> what's the room-temperature ML-estimated stiffness coefficient C44 of Au₀.₉₅Cu₀.₀₅?
44 GPa
> what's the room-temperature ML-estimated forbidden gap of Sb₀.₉₆Nb₀.₀₄SeF?
1.75 electronvolts